Q: What does ML-r2SCAN+U give for triclinic Cr2O2H3 (P-1, #2) (remark: without LO-TO splitting)?
A: The ω_max(Γ) is 2529 cm^-1.

Q: What does ML-r2SCAN, quasi-harmonic to first order give for monoclinic Cr29Ge2Os7C7 (P2/m, #10)?
A: The average linear CTE at room temperature (r2SCAN) is 7.7 ×10⁻⁶ K⁻¹.